Surrogate-model predictions

Task: estimate the estimated r²SCAN+rVV10 result for a cubic niobium carbide (100)/fluorite-type nickel disilicide (110) stack.
Answer: work of separation 1.7 J/m2

Task: estimate the estimated r²SCAN+rVV10 result for a trigonal tantalum hemicarbide (0001)/hexagonal AuSn(0001) stack.
Answer: work of separation 3.5 J/m2